Surrogate-model predictions

Crystal  Theory  Remark  Work of separation [J/m²]
IrO2(100) [P42/mnm]/YTaO4(010) [P2/c]  surrogate r2SCAN+rVV10  this method failed a lab check: work of separation  2
Ti(0001)/Re-ended rhenium diboride-type ReB2(0001)  surrogate r2SCAN+rVV10  this method has passed no lab check, and failed one on pairs that react  5.62
Fm-3m VN(100) on Pnma Ir3Si4(100)  surrogate r2SCAN+rVV10  -  1.83
Fm-3m Co(111) on Fd-3m Fe3O4(100)  surrogate r2SCAN+rVV10  -  2.66
NbB2(10-11) [P6/mmm]/CoSi(111) [P213]  surrogate r2SCAN+rVV10  -  3.62
Mo2C(010) [Pbcn]/Cu(110) [Fm-3m]  surrogate r2SCAN+rVV10  -  3.52
ZrSiS(001) [P4/nmm]/Hf2N2S(01-11) [P-3m1]  surrogate r2SCAN+rVV10  this method failed a lab check: work of separation  1.01
ZrAl3(001) [I4/mmm]/Ac(100) [Fm-3m]  surrogate r2SCAN+rVV10  -  2.33